Estimates, from a fitted model

ML-estimated highest zone-center phonon frequency [THz]
HfBr2 is 6.9
BaGa0.6Al0.4F5 is 20
TlNbSi3O9 is 35
CrV4Se8 is 9.8
AgSe2Br is 6.7
CsYbF4 is 14
Sn2Er2Se7 is 7.0
Rb0.94Li0.06KPdC2 is 56